Formula	Space group	System	Functional	Result
Sc4Bi2O9(021) slab	Pbam	-	ML-r2SCAN	predicted band gap energy at the crystal face 2.98 eV
Rb5Ho4Si4O16F	I-4	-	ML-r2SCAN	maximum thickness-mode electromechanical coupling coefficient k_t² 0.08 %
Al2MnZnO6	R3	-	ML-r²SCAN+U	E(lowest non-FM order) − E(FM) 1 meV per magnetic atom
HgZn4Mg3Te6S2	P-4m2	-	ML-r²SCAN+rVV10	ω_max 342 1/cm
VYSe4	P3	-	ML-r²SCAN+U	vibrational free energy F_vib at T = 200 K -1.4 meV per atom
KZnH3	Pnma	-	ML-r²SCAN shifted to the HSE06 gap	birefringence in the long-wavelength limit 0.037
Cu2Mg2Ca3Se4(10-10) slab	P-3m1	from the bulk band edges	ML-r²SCAN+rVV10	electron affinity χ 2.20 eV
Ga2HfGeO4F6	P1	-	ML-r2SCAN	vibrational free energy F_vib at T = 100 K 63.4 meV per atom
IrBa2C	I-42d	-	ML-r2SCAN	plasma frequency along the direction where it is lowest 1.75 eV
SnGaNaF6	P312	-	ML-r2SCAN	SOC-corrected cohesive energy 4.06 eV atom⁻¹
RuBaBr6	P-1	-	ML-r2SCAN	volume scaling exponent of the magnetic moment 0.14
PdBa3Si2	Cmmm	-	ML-r2SCAN	imaginary part of the dielectric constant due to interband transitions at 1 eV 15.1
Zr2Ti7	P-31m	-	ML-r2SCAN	fraction of daylight transmitted by a 10-nm-thick film 21.9 %
AlIn2AsTe3	Cm	at 300 K	ML-r²SCAN+rVV10	lattice thermal diffusivity 3.12 mm²/s
Cd3InB3O9	R-3	-	ML-HSE06	predicted band gap including spin-orbit coupling 3.93 eV
Y2Mn2B2CN	P4mm	-	ML-r2SCAN	plasma frequency along the direction where it is lowest 1.25 eV
InBi3	I4/mmm	-	ML-r2SCAN	Poisson's ratio ν 0.391
Ir2PdNb	P4/mmm	-	ML-r2SCAN	elastic stiffness C44 178.4 GPa
Ta3Pd	Cmce	-	ML-r2SCAN	N(E_F) 0.82 per eV per atom
GaAs/Al0.9375In0.0625P interface (substrate: InAs(001))	-	-	ML-HSE06 + spin-orbit coupling	predicted band gap E_g of GaAs 0.290 eV
Sn2GaNi9	P4/mmm	-	ML-r2SCAN	magnetic moment 0.102 μB/atom
V3Fr3O8	P-3m1	-	ML-r²SCAN+U	vibrational free energy F_vib at T = 1000 K -312 meV per atom
hexagonal YGa2(11-20) covered by orthorhombic Cu2SnTe3(010)	-	-	ML-r²SCAN+rVV10	minimum interfacial distance 2.42 Å
Ag4Ca3O2	C2/m	-	ML-r2SCAN	imaginary part of the dielectric constant due to interband transitions at 1.5 eV 10.6